# Surrogate-model predictions for known or invented materials (not first-principles results)

* FeCuO3 [#148]: ML-DFT (r2SCAN) predicted VBM–CBM gap 0.31 eV
* ZnAg6Sr2 [#71]: ML-r²SCAN+D4 bulk modulus B 57 GPa
* largely disordered Be3Pt/a-SiO2 stack: ML-DFT (r2SCAN) (remark: a learned potential made the glass; this method failed a lab check) EWF 4.16 eV
* (SnO2)0.61(In2O3)0.13(ZnO)0.147(HfO2)0.113 glass: ML-r²SCAN+rVV10 (remark: a learned potential made the glass) Young's modulus 123 GPa
* amorphous As79Ta21 oxide: ML-DFT (r2SCAN) (remark: a learned potential made the glass) formation energy -2.08 eV/atom
* Mo32B22P46 glass: ML-DFT (r2SCAN) (remark: a learned potential made the glass) formation energy -0.15 eV/atom
* MnB [#141]: ML-DFT (r2SCAN) direction-averaged coefficient of linear thermal expansion (CLTE) at 300 K 7.2 ppm/°C
* Ti3Ir on top of InGaP2 (110): ML-DFT (r2SCAN) interfacial energy -0.23 J/m2
* V2TiO6 [#4]: ML-r²SCAN+U+rVV10 bulk modulus B 223 GPa
* Ni(001) on TaN-ended Ta2N(−12−11) (ε-Fe2N structure): ML-r²SCAN+rVV10 (remark: this method failed a lab check) interfacial work of separation 4.57 J/m2
* HgMgTe2 [Pmn21], Li on Hg's site, in the growth that favours it most: ML-r²SCAN+rVV10 with HSE06 band edges (remark: further charges may be stable) formation energy ΔE_f with the Fermi level at the center of the bandgap 0.18 eV
* Pb2Hf5B8 [#166], Va_Pb^×, in the lead-rich limit: ML-DFT (r2SCAN) formation energy E_f 0.80 eV
* Na3SI [#221], temperature: 300: ML-DFT (r2SCAN) lattice contribution to the thermal conductivity at 300 K (directional average, single isotope per element, r2SCAN + BTE) 1.14 W m-1 K-1
* SrMn2ZnFe2Ge5Bi2 [#65]: ML-DFT (r2SCAN) bulk modulus B 61 GPa
* (Al2O3)0.408(HfO2)0.592 glass: ML-r²SCAN with HSE06's shift (remark: a learned potential made the glass; this method failed a lab check) predicted optical band gap (Tauc) 5.80 eV
* amorphous Ge55Si23Al22 oxynitride with 25% N: ML-DFT (r2SCAN) (remark: a learned potential made the glass) static dielectric constant 7.8